ML estimates for materials that may not exist.

When the Ba0.5Ca0.5HfO3/LaAl0.5Sc0.5O3 heterojunction (substrate: LSAT(001)) is calculated with an ML model of a dielectric-dependent hybrid with spin–orbit coupling (remark: this method failed a lab check), the CBM of LaAl0.5Sc0.5O3 relative to Ba0.5Ca0.5HfO3 is 0.85 eV. We ran ML-DFT-r2SCAN on TiVN2 (space group P2/c, #13) and found that its bulk elastic modulus is 269 GPa. When LaRh2Ge2 (space group I4/mmm, #139) is calculated with ML-DFT-HSE06, the estimated band gap Eg is 0.00 eV. We ran ML-r²SCAN+rVV10 on glassy Ge4Sb35Si16Y45 (remark: a learned potential made the glass) and found that its formation energy is -0.73 eV/atom.